Machine-learning estimates, not calculations

{"formula": "film of Ho₂O₂Se(0001) on AlP(111)B", "xc": "estimated r2SCAN+rVV10", "interfacial work of separation [J m-2]": 1.1}
{"formula": "P63/mmc VP(10-10) on Im-3m Ir3Ge7(100)", "xc": "estimated r2SCAN+rVV10", "interfacial work of separation [J m-2]": 2.4}
{"formula": "I-42d MgGeP2(001) on P-3m1 CaCd2Sb2(0001)", "xc": "estimated r2SCAN+rVV10", "interfacial work of separation [J m-2]": 0.9}
{"formula": "film of Ir₂P(111) on PbTi₃O₇(001)", "xc": "estimated r2SCAN+rVV10", "remark": "this method failed a lab check: work of separation", "interfacial work of separation [J m-2]": 1.3}